Properties predicted by machine learning for real and hypothetical materials (not calculations)

formula & theory & unrelaxed work of adhesion [J/m^2] \\
\hline
monolayer SnS on NbC(100) & ML-r2SCAN+rVV10 & 0.76 \\
PtS$_2$ monolayer in contact with Ti$_2$CCl$_2$ & ML-r2SCAN+rVV10 & 0.24 \\
PbI$_2$ monolayer in contact with RuO$_2$ (110) & ML-r2SCAN+rVV10 & 0.29 \\
MoSi$_2$N$_4$ monolayer in contact with TaC (100) & ML-r2SCAN+rVV10 & 0.48 \\
BiOCl monolayer in contact with Au (111) & ML-r2SCAN+rVV10 & 0.38 \\
monolayer SnO on Sb(01-12) & ML-r2SCAN+rVV10 & 0.30 \\
WSSe monolayer (S side down) in contact with Rh (111) & ML-r2SCAN+rVV10 & 1.43 \\
monolayer SnSe2 on Ir(100) & ML-r2SCAN+rVV10 & 4.84 \\
WSe$_2$ monolayer in contact with Au (110) & ML-r2SCAN+rVV10 & 0.75 \\
WSSe monolayer (S side down) in contact with Sn (100) & ML-r2SCAN+rVV10 & 0.39 \\
monolayer α-In2Se3 (tetrahedral In down) on Al(100) & ML-r2SCAN+rVV10 & 0.29 \\
MoSSe monolayer (Se side down) in contact with NiTe$_2$ & ML-r2SCAN+rVV10 & 0.30 \\
GaTe monolayer in contact with Ag (100) & ML-r2SCAN+rVV10 & 0.63 \\
SnS monolayer in contact with Sb (01$\bar{1}$2) & ML-r2SCAN+rVV10 & 0.43 \\
MoS$_2$ monolayer in contact with In (101) & ML-r2SCAN+rVV10 & 0.46 \\
SnS$_2$ monolayer in contact with ZrSiSe & ML-r2SCAN+rVV10 & 0.23 \\
PtSe$_2$ monolayer in contact with Ru (10$\bar{1}$1) & ML-r2SCAN+rVV10 & 2.15 \\
SnSe$_2$ monolayer in contact with Cd (10$\bar{1}$0) & ML-r2SCAN+rVV10 & 0.66 \\
MoS$_2$ monolayer in contact with Y (0001) & ML-r2SCAN+rVV10 & 2.11 \\
α-In$_2$Se$_3$ monolayer (tetrahedral In down) in contact with CoSi$_2$ (110) & ML-r2SCAN+rVV10 & 0.82 \\
WS$_2$ monolayer in contact with TiS$_2$ & ML-r2SCAN+rVV10 & 0.28 \\
GaS monolayer in contact with NiSi$_2$ (111) & ML-r2SCAN+rVV10 & 0.30 \\
monolayer SnO on TiC(100) & ML-r2SCAN+rVV10 & 0.77 \\
MoSi$_2$N$_4$ monolayer in contact with PtTe & ML-r2SCAN+rVV10 & 0.30 \\
PtS$_2$ monolayer in contact with Sn (100) & ML-r2SCAN+rVV10 & 0.49 \\
monolayer ZrNCl on In(001) & ML-r2SCAN+rVV10 & 0.29 \\
monolayer ZrS2 on Sn(100) & ML-r2SCAN+rVV10 & 0.47 \\
monolayer Sb2Te3 on TiN(110) & ML-r2SCAN+rVV10 & 1.62 \\
WSi$_2$N$_4$ monolayer in contact with TiSe$_2$ & ML-r2SCAN+rVV10 & 0.29 \\
WSe$_2$ monolayer in contact with TaS$_2$ & ML-r2SCAN+rVV10 & 0.35 \\
WSSe monolayer (S side down) in contact with Nb$_2$CS$_2$ & ML-r2SCAN+rVV10 & 0.34 \\
BiOI monolayer in contact with ZrTe$_2$ & ML-r2SCAN+rVV10 & 0.22 \\